Properties predicted by machine learning for known or invented materials:

compound; symmetry; system; functional; remark; (0/−1) charge transition level above the VBM [eV]
Ir2S3; Pbcn, No. 60; phosphorus-for-sulfur substitution (PS); ML-r2SCAN with HSE06 band edges; further charges may be stable; 0.01
MgBaAsF; P4/nmm, No. 129; potassium-for-barium substitution (KBa); ML-r2SCAN with HSE06 band edges; further charges may be stable; 0.07
BeZn3Te4; I-42m, No. 121; lithium-for-beryllium substitution (LiBe); ML-r2SCAN+rVV10 with HSE06 band edges; further charges may be stable; 0.06
Zn2Sn2As3P; C2; Al on Sn's site; ML-r2SCAN with HSE06 band edges; further charges may be stable; 0.01
chalcopyrite AlCuTe2; -; nitrogen-for-tellurium substitution (NTe); ML-hybrid DFT (HSE06); further charges may be stable; 0.05
ZrNBr; R-3m; C on N's site; ML-r2SCAN+rVV10 with HSE06 band edges; further charges may be stable; 0.94
Cd3Se2S; Cc, No. 9; cadmium vacancy defect (VCd); ML-hybrid DFT (HSE06); further charges may be stable; 0.78
Mg2Li3AsO6; C2/m, No. 12; carbon-for-arsenic substitution (CAs); ML-hybrid DFT (HSE06); further charges may be stable; 1.64
Ca2BaSi3O9; P-1, No. 2; aluminum-for-silicon substitution (AlSi); ML-hybrid DFT (HSE06); further charges may be stable; 1.04
W2SeS3; Pm, No. 6; radium-for-tungsten substitution (RaW); ML-r2SCAN+rVV10 with HSE06 band edges; further charges may be stable; 0.39
Al2CaO4; P21/m, No. 11; zinc-for-aluminum substitution (ZnAl); ML-r2SCAN with HSE06 band edges; further charges may be stable; 1.60
ZrMgN2; I41/amd, No. 141; manganese-for-zirconium substitution (MnZr); ML-r2SCAN with HSE06 band edges; further charges may be stable; 1.12
TaRhSr2O6; I4/m, No. 87; rhodium-on-strontium antisite (RhSr); ML-r2SCAN with HSE06 band edges; further charges may be stable; 2.26
NbYO4; C2/c, No. 15; cobalt-for-niobium substitution (CoNb); ML-r2SCAN with HSE06 band edges; further charges may be stable; 1.51
SbN; P63mc, No. 186; nitrogen-on-antimony antisite (NSb); ML-hybrid DFT (HSE06); further charges may be stable; 1.03
BaLi2O2; Immm, No. 71; lithium-on-barium antisite (LiBa); ML-hybrid DFT (HSE06); further charges may be stable; 0.49
Na2KBO3; Pmmn, No. 59; beryllium-for-boron substitution (BeB); ML-hybrid DFT (HSE06); further charges may be stable; 1.51
RbH2PO3Se; Cm, No. 8; tin-for-hydrogen substitution (SnH); ML-hybrid DFT (HSE06); further charges may be stable; 2.64
MoCuCsS4; I-4, No. 82; strontium-for-cesium substitution (SrCs); ML-DD-RSH-CAM; further charges may be stable; 2.93
ZrSiO4; I41/a, No. 88; niobium-for-zirconium substitution (NbZr); ML-r2SCAN with HSE06 band edges; further charges may be stable; 5.56
AlCrS3; Pnma; Cr vacancy; ML-DD-RSH-CAM; further charges may be stable; 1.51
Al3KCs2F12; R-3m, No. 166; oxygen-for-fluorine substitution (OF); ML-r2SCAN with HSE06 band edges; further charges may be stable; 4.11
Al7ScAs8; Cm, No. 8; arsenic vacancy defect (VAs); ML-DD-RSH-CAM; further charges may be stable; 1.64
Li3W2N5; Cmc21; N vacancy; ML-r2SCAN with HSE06 band edges; further charges may be stable; 3.00
MgSnAs2; I-42d; Al on Sn's site; ML-r2SCAN+rVV10 with HSE06 band edges; further charges may be stable; 0.02
SnMgP2; I-42d, No. 122; native phosphorus interstitial (P_i); ML-hybrid DFT (HSE06); further charges may be stable; 1.37
stannite-type SnCdCu2Te4; -; indium-for-tin substitution (InSn); ML-hybrid DFT (HSE06); further charges may be stable; 0.03
sulvanite-type TaCu3Te4; -; nickel-for-tantalum substitution (NiTa); ML-DD-RSH-CAM; further charges may be stable; 0.59
PtF4; Fdd2, No. 43; sulfur-for-fluorine substitution (SF); ML-DD-RSH-CAM; further charges may be stable; 4.52
CdCu2SiSe2S2; C2, No. 5; arsenic-for-sulfur substitution (AsS); ML-r2SCAN with HSE06 band edges; further charges may be stable; 0.80
ThBa2GeP4; I-4, No. 82; phosphorus vacancy defect (VP); ML-hybrid DFT (HSE06); further charges may be stable; 1.10
Cu2SiS3; Cc; P on Si's site; ML-DD-RSH-CAM; further charges may be stable; 1.46